SrYRh2In4 (#38); ML-r2SCAN; absorption of a small sphere in water (700 to 1350 nm): 6.5 μm²/μm³
CaZnBi (#12); ML-r2SCAN+rVV10; absorption of a small sphere in water (700 to 1350 nm): 1.7 μm²/μm³
MnPtSn (#189); ML-r2SCAN; absorption of a small sphere in water (700 to 1350 nm): 5.6 μm²/μm³
La2Pd3Ga4Sn (#115); ML-r2SCAN; absorption of a small sphere in water (700 to 1350 nm): 6.0 μm²/μm³